TlCrSn7Te6 (P6_3/mmc, No. 194) by ML-r2SCAN+rVV10 → plasma frequency 1.56 eV
Cu2SrTe3 (Imm2, No. 44) by ML-r2SCAN+rVV10 → plasma frequency 3.21 eV
TiTa2Bi (P4/nmm) by ML-DFT-r2SCAN → plasma frequency 3.78 eV
La2SbN (P4/nmm, No. 129) by ML-r2SCAN+rVV10 → plasma frequency 0.62 eV
Ti5GeSb3 (P6_3/mcm, No. 193) by ML-DFT-r2SCAN → plasma frequency 2.28 eV
Y6Se3Sn2 (R-3m, No. 166) by ML-r2SCAN+rVV10 → plasma frequency 2.26 eV
Bi2Pd3CoO8 (P-1) by ML-DFT-r2SCAN → plasma frequency 2.33 eV
Ba5LuCdGa5Pb (Cm, No. 8) by ML-DFT-r2SCAN → plasma frequency 1.74 eV
LaCe2In2Bi2Pt (I-4m2, No. 119) by ML-r2SCAN+rVV10 → plasma frequency 2.00 eV
Zr5Sc4Ta15In12 (R-3, No. 148) by ML-DFT-r2SCAN → plasma frequency 2.04 eV
Ca3Ir7RuPt (R-3m, No. 166) by ML-DFT-r2SCAN → plasma frequency 3.23 eV
LaScGa2PdPt (P1, No. 1) by ML-DFT-r2SCAN → plasma frequency 3.22 eV
Be3Ir8W3 (Fddd, No. 70) by ML-r2SCAN, from the Fermi surface → mean plasma frequency 3.46 eV
FeRu6Al5 (Immm, No. 71) by ML-DFT-r2SCAN → plasma frequency 3.65 eV
PtMg5In2 (Immm, No. 71) by ML-DFT-r2SCAN → plasma frequency 5.70 eV
LaNi3Ga2 (Cmmm) by ML-DFT-r2SCAN → plasma frequency 4.43 eV